The following values are all machine-learning estimates of the named functional's results, rather than calculations or measurements. Some random noise has been added.

We report the ML-HSE06 complex binding energy (neutral defects, energy cost of separating the pair) for the (Au_Zn + Pd_Zn) complex in cubic zinc sulphide as about 2.69 eV.
As for a missing Ti atom neighboring Cr in an interstitial position (v_Ti–Cr_i) in rutile (TiO2), the association energy (neutral pair from neutral constituents, positive = bound) with ML-HSE06 comes out at 8.6 eV.
The ML-HSE06 functional places the Eb (neutral pair from neutral constituents, isolated defects minus complex) for a S-on-O substitution complexed with a Si-on-O substitution in bromellite (beryllium monoxide) at 0.3 eV.
When Ru(Si)–V(Hf) in zircon-type HfSiO4 is treated with ML-HSE06, the association energy for neutral pair from neutral constituents (> 0 is attractive) is 3.57 eV.
For the complex binding energy for neutral defects (energy cost of separating the pair) for Clᵢ–Se_{P} in 3C-gallium(III) phosphide, the ML-HSE06 value is about 1.3 eV.
ML-HSE06 | Be on Ca's site next to Pt on Ca's site in CaF2 (Fm-3m) | binding energy (positive if they attract) (between neutral defects) | 1.3 eV
Estimated pair binding energy for neutral pair from neutral constituents (positive means attraction) for the W_La–V_O complex in rhombohedral lanthanum aluminate (R3̄c) (ML-HSE06): 1.28 eV.
The ML-HSE06 binding energy Eb (positive = bound) for neutral defects for a N interstitial defect neighboring a Sn substitutional on Mg in B1 MgO is about 4.5 eV.
For a system consisting of V_Cd–C_Te in cadmium telluride, the ML-HSE06 pair binding energy (neutral pair from neutral constituents, isolated defects minus complex) is 0.1 eV.
ML-HSE06 puts the association energy for neutral defects (energy released on pairing) for the complex formed by a N interstitial defect and Al substituting for In in InP at 1.01 eV.
Property: binding energy (neutral pair from neutral constituents, isolated defects minus complex); system: sulfur incorporated on the tellurium sublattice adjacent to antimony incorporated on the cadmium sublattice in zinc-blende cadmium telluride; ML-HSE06 value: 0.4 eV.
Question: For ruthenium occupying one W site adjacent to the phosphorus-on-Se substitution in 1L-WSe₂, what is the neutral binding energy (referenced to the two isolated neutral defects, positive if pairing is favoured) in ML-HSE06? Answer: 0.99 eV.
If you need the complex binding energy (neutral defects, positive = bound) for substitutional phosphorus on the selenium site complexed with an iron interstitial in zinc selenide (ZnSe), ML-HSE06 gives 2.9 eV.
For F on C's site next to interstitial Cr in 4H-SiC (P63mc), the binding energy (positive if they attract) (between neutral defects) at the ML-HSE06 level of theory is 2.9 eV.
For the binding energy (energy released on pairing) for neutral defects for manganese at an interstitial site complexed with a tellurium substitutional on arsenic in CuAu-type In0.5Ga0.5As (ordered alloy structure), the ML-HSE06 value is about 0.2 eV.
